Estimates, from a fitted model

For each compound: ML-estimated thermal conductivity [W m⁻¹ K⁻¹]; ML-estimated polycrystalline bulk modulus [GPa]; ML-estimated volume per atom [Å³]; ML-estimated Young's modulus [GPa]; ML-estimated enthalpy of formation [eV per atom]
Sc₁.₉₆Fe₀.₀₄O₃ = 11 190 11.93 224 -3.9
Sm₃Bi₅O₁₂ = 1.4 73 16.35 98 -2.2
Bi₂Br₃Cs₃I₆ = 0.20 12 44.0 17.2 -1.1
Tl₀.₃₈₅Na₀.₁₆₅Ag₀.₄CrTe₂ = 0.71 42 26.1 47.0 -0.39
Sr₃Tm₆CdZn₃Se₁₆ = 0.9 55 24.9 71 -1.8
TaP₃RuO₁₁ = 3.6 46 13.10 91 -2.4
Ba0.94Sr0.06F2 = 4.2 57 19.58 65 -4.2
LiAgS = 1.2 54 17.51 57 -0.78